Values estimated by a neural network for real and hypothetical materials (not first-principles results).

Calculations on BAsON2 (No. 9) with ML-r²SCAN yield a predicted bandgap energy of 3.66 eV. Calculations on CuAl3O6 (No. 146) with ML-r2SCAN+U yield a predicted bandgap energy of 1.53 eV. With ML-r²SCAN, we obtain for Nb4Ni2N (No. 227) a predicted bandgap energy of 0.00 eV. Calculations on Y4Co13Ni3Ag3 (P4/mmm) with ML-r²SCAN yield a predicted bandgap energy of 0.00 eV. With ML-r²SCAN, we obtain for LaPtCu (No. 63) a predicted bandgap energy of 0.00 eV. With ML-r²SCAN, we obtain for LaZnRh2Au4 (No. 156) a predicted bandgap energy of 0.00 eV. Calculations on Na2Li4Mg3Pb3O12 (No. 57) with ML-r²SCAN yield a predicted bandgap energy of 1.79 eV. With ML-r²SCAN, we obtain for Pd8Sb2Hg (No. 12) a predicted bandgap energy of 0.00 eV. Calculations on K6Co2O7 (No. 14) with ML-r2SCAN+U yield a predicted bandgap energy of 1.78 eV. Calculations on ZrCuO2 (No. 10) with ML-r2SCAN+U yield a predicted bandgap energy of 0.00 eV. With ML-r²SCAN, we obtain for InGa5Al (No. 123) a predicted bandgap energy of 0.00 eV. With ML-r²SCAN, we obtain for lithium perchlorate (No. 62) a predicted bandgap energy of 7.01 eV. Calculations on ZnCo2O5 (C2/m) with ML-GGA-PBEsol yield a predicted bandgap energy of 0.00 eV. Calculations on La22Sn7BIrRh7 (No. 194) with ML-r²SCAN yield a predicted bandgap energy of 0.00 eV. Calculations on Y2Ir3CuGe4 (No. 115) with ML-r²SCAN yield a predicted bandgap energy of 0.00 eV. Calculations on AgH24C28N7O9 (No. 2) with ML-r2SCAN+rVV10 yield a predicted bandgap energy of 1.87 eV. Calculations on YIr3B (No. 7) with ML-r²SCAN yield a predicted bandgap energy of 0.00 eV. Calculations on Ga2CoZnSb (No. 123) with ML-r2SCAN+rVV10 yield a predicted bandgap energy of 0.00 eV. With ML-r2SCAN+rVV10, we obtain for Nb9Cu5NiMo6Ru2 (No. 166) a predicted bandgap energy of 0.00 eV. With ML-r²SCAN, we obtain for Zn5Rh6P (P4/mmm) a predicted bandgap energy of 0.00 eV. With ML-r²SCAN, we obtain for Hg2SiO4 (Fd-3m) a predicted bandgap energy of 0.46 eV. With ML-r²SCAN, we obtain for TlNiPuO3 (No. 102) a predicted bandgap energy of 0.18 eV. With ML-r2SCAN+rVV10, we obtain for Sr4PdAu (No. 15) a predicted bandgap energy of 0.00 eV. With ML-r2SCAN+rVV10, we obtain for PtVSbS6 (No. 198) a predicted bandgap energy of 0.49 eV.